Estimates, from a fitted model

# ML-estimated band gap [eV]
Cd0.98Ag0.02S is 2.44
Ba<sub>4</sub>P<sub>2</sub>(S<sub>2</sub>O<sub>7</sub>)<sub>3</sub> [Fdd2, orthorhombic] is 6.22
Y<sub>0.12</sub>Al<sub>0.88</sub>N is 4.93
Nd<sub>3</sub>MoO<sub>7</sub> is 1.77
EuZn<sub>3</sub>SiN<sub>4</sub> is 2.06
Tl<sub>3</sub>P<sub>9</sub>W<sub>4</sub>O<sub>32</sub> is 2.03
Sr<sub>2</sub>DyZn<sub>2</sub>Ni<sub>9</sub>O<sub>16</sub> is 2.21
AlTa<sub>4</sub>Se<sub>8</sub> is 0.19
La0.25B0.75NbO4 [C2/c] is 3.89
CaCuLuS<sub>3</sub> is 2.61
Ga<sub>4</sub>GeS<sub>7</sub> is 3.22
Ce<sub>3</sub>Ta<sub>3</sub>Te<sub>12</sub>Pb<sub>2</sub>Se<sub>2</sub> is 0.48
Co(ClO<sub>3</sub>)<sub>2</sub> is 4.61
LiHf<sub>2</sub>N<sub>3</sub> is 2.24
S<sub>0.55</sub>Se<sub>0.45</sub> is 2.18
Pb0.98Ag0.02Se is 0.25